Ni$_{5}$B$_{6}$ (I4$_{1}$/amd)
functional: ML-DFT-r2SCAN
modulus of rigidity (G): 107 GPa

Mg24InGa2Ir6 (P1)
functional: ML-DFT-r2SCAN
modulus of rigidity (G): 32 GPa